According to ML-r²SCAN+rVV10, monoclinic Sc4AuP2 (C2/m, No. 12) has a net moment of 0.003 μB/atom.
At the ML-DFT (r2SCAN) level, orthorhombic RhMgZnCa (Pbcn, No. 60) shows a universal anisotropy index of 0.90.
According to ML-DFT (r2SCAN), monoclinic Zn2Ni3BPt6 (P2_1/m, No. 11) has a states at the Fermi level of 0.569 per eV per atom.
At the ML-DFT (r2SCAN) level, orthorhombic NiPb6Al5 (Cmmm, No. 65) shows a largest spin moment within a sphere of 0.48 μB.